Neither calculated nor measured, every value below is a machine-learned model's estimate of what the named method would find. Some random noise has been added.

For an extra Au atom between lattice sites at the Si(001) face beneath a layer of YPt₂ (remark: an idealized interface), the segregation energy (dopant energy at the best interface site minus that inside the semiconductor) expected from estimated r2SCAN is -2.76 eV.
Going by estimated HSE06, the binding energy (positive if they attract) (between neutral defects) for a defect pair of the Ga vacancy and Ge replacing In (V_Ga–Ge_In) in InGaZnO4 (P2/m, ordered alloy) should be about 2.7 eV.
With the estimated r2SCAN functional, the interface segregation energy (lowest-energy interface site minus semiconductor bulk site) for Te at a site normally held by Si in the interfacial region of ReSi/SiGe(001) (remark: an idealized interface) works out to about -2.42 eV.
The estimated HSE06 prediction for the Eb (neutral defects, positive means attraction) of interstitial oxygen paired with a nickel dopant on a zirconium site in zircon-type ZrSiO4 is 0.8 eV.
The estimated HSE06 data give the pair binding energy (neutral defects, energy released on pairing) for Ag on Si's site next to Li on Ge's site in zinc-blende SiGe (F-43m, an ordered alloy) as about 1.6 eV.
When a defect pair of a gold dopant on a silicon site and an interstitial sodium atom in zinc blende Si₀.₅Ge₀.₅ (F4̄3m, no. 216, compositionally ordered alloy) is treated with estimated HSE06, the binding energy E_b (isolated defects minus complex) for neutral defects is 1.5 eV.
